Within ML-r²SCAN+rVV10 with HSE06 band edges, GaS monolayer in contact with MoSi₂(110) (remark: this method failed a lab check) is found to have an electron Schottky barrier of 0.5 eV.

CuLaCaSeS₂ (Cmcm, #63) was studied in ML-r²SCAN and r²SCAN+rVV10, where its optical dielectric constant equals 6.2.